ML-r2SCAN+U+rVV10 predicts that MgMn8Fe2Hg2Br24 in C2/m has an estimated bandgap of 2.14 eV.